Estimates, from a fitted model

As3 Li2 Y3 is known to have a room-temperature ML-estimated total thermal conductivity of 3.02 W/(m K).
F8 Lu1 Tl2 Yb1 is known to have a room-temperature ML-estimated total thermal conductivity of 1.10 W/(m K).
Sr3As2 is known to have a room-temperature ML-estimated total thermal conductivity of 2.49 W/(m K).
O7 Sc2 Se2 is known to have a room-temperature ML-estimated total thermal conductivity of 3.18 W/(m K).